Machine-learning estimates, not calculations

When the C_O-W_Hf pair in ferroelectric orthorhombic HfO2 is calculated with surrogate HSE06 (remark: shallow levels aren't counted), the +8/+6 thermodynamic level (from VBM) is 1.6 eV.

When the Nb_Si-Zn_Si pair in β-Si3N4 is calculated with estimated HSE06 (remark: shallow levels aren't counted), the thermodynamic -1/-2 level above the valence band is 4.41 eV.

We ran ML-HSE06 on the Te_O substitutional defect paired with As at a site normally held by O at nearest-neighbour distance in fluorite CeO2 (remark: shallow levels aren't counted) and found that its ε(+1/-1) above the valence band maximum is 2.34 eV.

We ran ML-HSE06 on the nearest-neighbour pair of Sr on the Ga sublattice and one Cl atom in place of a host O atom in β-Ga2O3 (remark: shallow levels aren't counted) and found that its position of the +2/+1 level above the VBM is 0.43 eV.

When a single Sr atom replacing Ga with P occupying one As site as its nearest neighbour in zinc-blende GaAs is calculated with estimated HSE06 (remark: shallow levels aren't counted), the ε(0/-1) − E_V is 0.2 eV.

We ran ML-HSE06 on Mn substituting for Zn with N at a site normally held by Te as its nearest neighbour in ZnTe (F-43m) (remark: shallow levels aren't counted) and found that its (0/-1) level measured from the valence band maximum is 0.56 eV.

We ran ML-predicted HSE06 on the Sc_C substitutional defect directly beside Al occupying one Si site in 4H-SiC (remark: shallow levels aren't counted) and found that its transition level above valence band (0/-1) is 1.83 eV.

We ran ML-HSE06 on a nearest-neighbor pair of W on the Al site and N replacing an O atom in rhombohedral LaAlO3 (remark: shallow levels aren't counted) and found that its transition level above valence band (+4/+2) is 0.78 eV.